{"compound": "In0.625Al0.375As0.9375P0.0625/InAlAs (In content 31.25%), coherently strained to (001)-oriented InP", "method": "ML-HSE06 with spin–orbit coupling", "remark": "this method failed a lab check", "VBO (In0.625Al0.375As0.9375P0.0625 − In0.3125Al0.6875As) [eV]": 0.09}
{"compound": "IrGdO3", "space_group": "No. 148", "method": "ML-HSEsol", "predicted band gap Eg [eV]": 3.21}
{"compound": "In0.5625Ga0.4375Sb/GaAs0.0625Sb0.9375 on In0.4375Al0.5625As(001)", "method": "ML-HSE06 with spin–orbit coupling", "remark": "this method failed a lab check", "VBO (In0.5625Ga0.4375Sb − GaAs0.0625Sb0.9375) [eV]": 0.25}
{"compound": "Na(110) on Hf-ended SrHfO3(010) (orthorhombic perovskite structure)", "method": "ML-r2SCAN+rVV10", "remark": "this method failed a lab check", "interface separation energy [J m-2]": 0.81}